Surrogate-model predictions

1. C2221 Y3TaO7(100) on I-42m Cu2ZnGeS4(110): ML-predicted r²SCAN+rVV10 W_sep 0.91 J m-2
2. Hf(0001) on Ni2B(101) (CuAl2 structure): ML-predicted r²SCAN+rVV10 (remark: this method has passed no lab check, and failed one on pairs that react) W_sep 4.9 J m-2